{"compound": "monoclinic Cr3SmO6", "space_group": "C2/m", "system": "temperature: 300", "method": "ML-r2SCAN", "mean lattice thermal conductivity with one isotope of each element at 300 K by the Boltzmann equation in r2SCAN [W/(m K)]": 17.6}
{"compound": "MgAlON", "space_group": "Pmc21", "system": "at 300 K", "method": "ML-r2SCAN", "isotopically pure lattice thermal conductivity [W/(m K)]": 66}
{"compound": "K3Cr2P3S12", "space_group": "P21/c", "system": "at 300 K", "method": "ML-r2SCAN+rVV10", "isotopically pure lattice thermal conductivity [W/(m K)]": 0.61}
{"compound": "monoclinic FeP2O7", "space_group": "C2/m", "system": "at a temperature of 300 K", "method": "ML-r2SCAN+U", "isotopically pure lattice thermal conductivity [W/(m K)]": 3.8}
{"compound": "tetragonal VMg2F6", "space_group": "P42/mnm", "system": "at a temperature of 300 K", "method": "ML-r2SCAN+U", "isotopically pure lattice thermal conductivity [W/(m K)]": 14.2}
{"compound": "BaCaTa2O7", "space_group": "Immm", "system": "at 300 K", "method": "ML-r2SCAN", "isotopically pure lattice thermal conductivity [W/(m K)]": 3.9}
{"compound": "orthorhombic Ga3ZnSiP5", "space_group": "C2221", "system": "temperature: 300", "method": "ML-r2SCAN", "mean lattice thermal conductivity with one isotope of each element at 300 K by the Boltzmann equation in r2SCAN [W/(m K)]": 44}
{"compound": "orthorhombic strontium tellurate", "space_group": "Cmcm", "system": "at a temperature of 300 K", "method": "ML-r2SCAN", "isotopically pure lattice thermal conductivity [W/(m K)]": 5.4}